Mg2NiFe3Ge4 [P-4m2] by ML-r2SCAN meta-GGA → shear elastic modulus 35 GPa
Sn₉Nb₂Ti₁₅O₆ [P4̄] by ML-r2SCAN meta-GGA → shear elastic modulus 55 GPa
Ag₃Ga₃Al₆Y₅ [Cmmm] by ML-r2SCAN meta-GGA → shear elastic modulus 55 GPa
CaTi2GaN [P4/mmm] by ML-r2SCAN+rVV10 → shear elastic modulus 79 GPa
BiI3 [P21/c] by ML-r2SCAN+rVV10 → shear elastic modulus 7 GPa
CdLiPO₄ [P4̄2₁m] by ML-r2SCAN meta-GGA → shear elastic modulus 33 GPa
Hf6In2Al [P-62m] by ML-r2SCAN meta-GGA → shear elastic modulus 62 GPa
CsPuO3 [Pm-3m] by ML-r2SCAN meta-GGA → shear elastic modulus 67 GPa